Source of all values: a machine-learned model estimating the named method's output, not calculations or measurements. Some random noise has been added.

As for the Ta(110)/Ti2N(111) (anti-rutile structure) junction incorporating 0.44 ML of O (remark: this method has passed no lab check, and failed one on pairs that react), the impurity-modified work of separation with ML-r2SCAN+rVV10 comes out at 2.9 J/m2.
Within ML-r2SCAN, the impurity-modified work of separation for a layer of Ir(111) on a substrate of V-ended aluminium diboride-type VB2(0001) with 0.56 ML of B sandwiched between them (remark: not checked against measurements) comes to 4.5 J/m2.
In this work, the work of separation for IrO2(110) (rutile structure) coated with Pt(111), with B at an areal density of 11.3 nm^-2 at the boundary (remark: not checked against measurements) at the ML-r2SCAN level is 3.4 J/m2.
In the ML-r2SCAN+rVV10 description of a layer of TiN(001) on a substrate of V2C(110) (ζ-Fe2N structure) with 6.4 atoms/nm² of S sandwiched between them (remark: this method has passed no lab check, and failed one on pairs that react), the interfacial work of separation (both surfaces relaxed, impurity retained by the one that binds it more strongly) is about 1.04 J/m2.
The relaxed work of separation (impurity left on the energetically preferred surface) for the interface between Au(001) and tugarinovite-type MoO2(010) containing Mg impurities at 9.9e14 cm⁻² (remark: this method has passed no lab check, and failed one on pairs that react), according to ML-r2SCAN+rVV10, is about 2.3 J/m2.
The ML-r2SCAN+rVV10 number for the relaxed film-substrate work of separation of the TiAl(101)/Pd-ended PdCoO2(0001) (delafossite structure) junction incorporating 5.8 atoms/nm² of C (remark: this method has passed no lab check, and failed one on pairs that react) is 4.41 J/m².
Note on an interface holding S impurities at 1.4e15 cm⁻² between Nb(110) and Ti-ended Ti5Si3(0001) (Mn5Si3 structure) (remark: this method has passed no lab check, and failed one on pairs that react): interfacial work of separation (both surfaces relaxed, impurity retained by the one that binds it more strongly) with ML-r2SCAN+rVV10 is 3.32 J/m².
For the relaxed work of separation (impurity left on the energetically preferred surface) of a layer of Cu(001) on a substrate of ZrN(001) (rock salt structure) with N impurities at 8.4e14 cm⁻² sandwiched between them (remark: this method has passed no lab check, and failed one on pairs that react), ML-r2SCAN+rVV10 yields 2.46 J/m².
For an interface holding 9.5 atoms/nm² of Mn between Sb(0001) and ζ-Fe2N-type W2C(111) (remark: not checked against measurements), the interfacial work of separation (both surfaces relaxed, impurity retained by the one that binds it more strongly) expected from ML-r2SCAN is 2.6 J/m².
The interfacial work of separation for the Pb(111)/β-YF3-type YF3(111) boundary decorated with 0.91 ML of C (remark: this method failed a lab check: a work of adhesion's change between two substrates), according to ML-r2SCAN+rVV10, is about 0.4 J/m2.
Evaluating the separation energy per unit area (after relaxation, impurity kept on the side that minimizes the energy) for the Sn(100)/Fe2P-type Pd2Si(11-21) stack with 1.2e15 atoms/cm² of Cl between the layers (remark: not checked against measurements) with ML-r2SCAN gives 0.80 J/m2.
For the relaxed adhesion energy (work per area to split the interface, minimized over which surface keeps the impurity) of Ga(010) deposited over 4.0e14 atoms/cm² of N on orthorhombic perovskite-type CaTiO3(001) (remark: this method failed a lab check: a work of adhesion's change between two substrates), ML-r2SCAN+rVV10 yields 0.85 J/m2.
Here the relaxed work of separation (impurity left on the energetically preferred surface) for an interface holding B at a dose of 1.3e15 cm^-2 between Pb(001) and N-ended Ti3AlN(001) (antiperovskite structure) (remark: not checked against measurements) is given by ML-r2SCAN as 1.4 J/m².
